Source of all values: a machine-learned model estimating the named method's output, not calculations or measurements. Some random noise has been added.

With exchange and correlation described by surrogate r2SCAN, the interface segregation energy (lowest-energy interface site minus semiconductor bulk site) for Rh2Sb on Si(001) with Al on a host lattice site at the interface (remark: an idealized interface) is -1.5 eV.
This section concerns the nearest-neighbour configuration of a single Sb atom replacing S and a single As atom replacing S in bulk 2H-WS2, whose binding energy (drop in energy from two distant neutral defects to one neutral pair) in surrogate HSE06 is 0.83 eV.
At the surrogate HSE06 level, the total binding energy (fully separated minus clustered, neutral charge states throughout) for the Bi3TeV cluster in Si is 8.1 eV.
At the surrogate HSE06 level, the complex binding energy (sum of the two neutral formation energies minus that of the neutral pair) for a complex of Au at an interstitial site and the F_O substitutional defect at nearest-neighbour separation in bixbyite In2O3 is about 1.0 eV.
The surrogate r2SCAN+rVV10 result for the relaxed separation energy per unit area of the interface between Ta(110) and rhombohedral trifluoride-type AlF3(10-10) containing Ti at 0.38 monolayer coverage (remark: this method failed a lab check: a work of adhesion's change between two substrates) is about 1.5 J/m2.
Applied to O on the C sublattice as a nearest neighbour of Br substituting for C in SiC (F-43m), surrogate HSE06 gives the neutral complex binding energy as 1.5 eV.
The surrogate r2SCAN+rVV10 relaxed separation work for Co(0001) on baddeleyite-type ZrO2(-111) with 13.5 F atoms per square nanometre trapped beneath the film (remark: this method failed a lab check: a work of adhesion's change between two substrates) is 1.0 J/m².
The table lists the surrogate HSE06 binding energy for one Co atom in place of a host Al atom in the first coordination shell of the Sc_i defect in LaAlO3 (R-3c) (remark: all defects neutral) as 5.7 eV.
Question: For the nearest-neighbour configuration of H at an interstitial site and C substituting for S in WS2 (P63/mmc), what is the binding energy (separated minus paired, all defects neutral) in surrogate HSE06? Answer: 3.3 eV.
For a system consisting of Pt(001) bonded to antifluorite-type Li2O(110) with a sheet density of 1.0e15 Cl atoms per cm² in between (remark: not checked against measurements), the surrogate r2SCAN interfacial work of separation (both surfaces relaxed, impurity retained by the one that binds it more strongly) is 0.39 J/m2.
Surrogate r2SCAN+rVV10 predicts the relaxed separation work (lower of the values for leaving the impurity on the film or on the substrate) for an overlayer of Ag(111) on tetragonal zirconia-type ZrO2(001) with 7.0 Cl atoms per square nanometre at the buried interface (remark: this method failed a lab check: a work of adhesion's change between two substrates) to be 0.6 J/m2.
